Neural-network predictions for possibly hypothetical materials

Task: estimate the ML-r2SCAN+rVV10 result for an orthorhombic InPO$_{4}$(011)/tetragonal ZrSiS(001) stack (remark: this method failed a lab check).
Answer: work of separation 0.5 J/m²

Task: estimate the ML-HSE06 with spin–orbit coupling result for the InAs/In$_{0.5}$Al$_{0.5}$As$_{0.6875}$Sb$_{0.3125}$ heterojunction, pseudomorphic on InAs$_{0.5}$P$_{0.5}$(001) (remark: this method failed a lab check).
Answer: hole barrier from the first layer into the second 0.0 eV

Task: estimate the ML-r2SCAN result for cubic Ca4 Ge6 Rh7 [Im$\bar{3}$m].
Answer: predicted band gap 0.0 eV

Q: What does ML-r2SCAN+rVV10 give for Cs4OBr2 [I4/mmm]?
A: The mean electron mass is 0.4 m_e.